Estimates, from a fitted model

Columns: ML-estimated forbidden gap [eV]; ML-estimated bulk modulus [gigapascals]; ML-estimated thermal conductivity [W/(m K)]; ML-estimated optical dielectric constant; ML-estimated enthalpy of formation [eV/at.]
Sn0.8Sb0.2O2: 3.81, 200, 26.7, 4.0, -1.90
cubic Ba$_{0.85}$Cd$_{0.15}$Se (Fm$\bar{3}$m, No. 225): 2.89, 41.7, 1.22, 5.2, -2.08
tetragonal Ca$_{0.96}$Sr$_{0.04}$F$_2$ (P4$_2$/mnm, No. 136): 11.50, 79, 7.1, 2.0, -4.25
CsGaO$_2$: 4.92, 69, 3.14, 3.1, -2.12
K2CuI2Cl2: 1.44, 16.6, 0.72, 3.9, -1.36
GaRuTaO$_6$: 1.56, 216, 4.88, 5.9, -2.18
TaCo2MoSe6: 0.40, 47.5, 1.92, 16, -0.63
Be$_{1.84}$Mg$_{0.16}$SiO$_4$: 8.38, 198, 12.9, 2.7, -3.15
Rb$_3$LiV$_4$H$_2$O$_{13}$: 2.90, 28.0, 1.30, 3.1, -2.23
Na$_3$CrC$_6$N$_6$: 3.61, 20.0, 2.04, 2.6, -0.14
Lu3SbO3: 0.91, 105, 1.95, 8, -3.03
BaAlGeH$_{0.9}$N$_{0.1}$: 0.65, 45.0, 2.36, 12, -0.60
MgO$_9$Sr$_3$Ta$_2$: 4.49, 148, 2.98, 4.0, -3.34
Nb3Cu6P5S24: 1.78, 27.5, 1.35, 6.4, -0.56
GaSb$_{0.05}$As$_{0.95}$: 1.24, 72, 18.6, 11, -0.39
Bi$_{0.1}$Sb$_{1.9}$Se$_3$: 1.05, 31.9, 0.78, 16, -0.25